CdSN2 (P21/c), O on N's site, in the growth that favours it most / ML-r2SCAN with HSE06 band edges (remark: further charges may be stable) / formation energy with the Fermi level at midgap: 1.22 eV
amorphous Fe85B11Cr4 / ML-r2SCAN meta-GGA (remark: a learned potential made the glass) / dens.: 7.45 g/cc
BaCa2SbAs (P4mm) / ML-DD-RSH-CAM with spin-orbit coupling / predicted bandgap: 2.21 eV
Ta2VAl (Fm-3m), neutral vacant Ta site, μ_Ta at the Ta-rich limit / ML-r2SCAN meta-GGA / energy of formation: 2.23 eV